Neural-network predictions for materials that may not exist (not simulated directly).

When amorphous 64.3HfO₂-19Al₂O₃-16.7ZrO₂ (mol%) is calculated with ML-r²SCAN+rVV10 (remark: a learned potential made the glass), the Young's modulus E is 152 GPa.
We ran ML-r²SCAN+rVV10 on PrCaThN3 (Imm2) and found that its bulk elastic modulus is 131 GPa.
We ran ML-r²SCAN+rVV10 with HSE06 band edges on In vacancy in SrIn2P2 (R-3m) (remark: further charges may be stable) and found that its (+1/0) thermodynamic transition level above the valence band edge is 0.0 eV.
When an InₓGa₁₋ₓAs (x = 0.4375)/InₓGa₁₋ₓAs (x = 0.25) heterostructure, (001) orientation, at the in-plane lattice constant of GaAs is calculated with ML-HSE06 + spin-orbit coupling (remark: this method failed a lab check), the valence band offset of In₀.₄₃₇₅Ga₀.₅₆₂₅As with respect to In₀.₂₅Ga₀.₇₅As is 0.1 eV.